Estimates, from a fitted model

For each compound: ML-estimated Debye characteristic temperature [K]; ML-estimated bulk modulus B [GPa]; ML-estimated thermal conductivity [W/(m K)]
Gd₄Ce₃Ga₁₃, 280, 76, 9.6
Fe₀.₇₉Ta₀.₂₁, 370, 188, 15.9
LaPPd₃ (P4/nmm), 230, 117, 13.8
SrCu₂SnSe₄, 220, 42.8, 0.86
MnPtO, 290, 174, 16.5
IGa, 150, 19.9, 1.13
SrCu13, 320, 113, 106
Bi₂PtS, 160, 80, 1.37
Zr₃As, 270, 119, 3.31
Ag₀.₀₅Cu₀.₉₅Se₂, 240, 71, 15.5
Ca₂Nb₃Ge₅, 350, 105, 8.2
Hf₀.₁₅Ta₀.₈₅, 240, 176, 28.4
OBr, 140, 8.9, 2.15
In₅P₃S₃, 220, 40.7, 3.41
Sn5Ir, 240, 85, 13.5
ErSi₂ (Cmmm), 340, 96, 27.1
YbBa₂Sb₂ (P3̄m1), 160, 33.7, 1.00
Sn₄Bi, 150, 47.6, 16.7
BaP₂Ru₂, 320, 86, 18.8
Pr₃Sn₃Pt₂, 230, 88, 7.8
HfNbV, 210, 129, 14.9
Y₃Ca, 210, 32.2, 16.4
SrPdIn3 (I4mm), 210, 59, 28.6
HfZrTaTiV, 200, 111, 13.4
NiH₂, 590, 144, 40.3
NiAlP, 500, 135, 5.5
Zn₃Ge₂, 310, 69, 16.8
LaCuPO₀.₉F₀.₁, 340, 107, 2.31
CrCu, 430, 135, 53
Ba₀.₉₂Pt₄Sb₈.₅₇Sn₃.₄₃, 220, 89, 3.84
Mn₂RhPb, 200, 98, 6.5
Si3Ru5, 430, 254, 8.8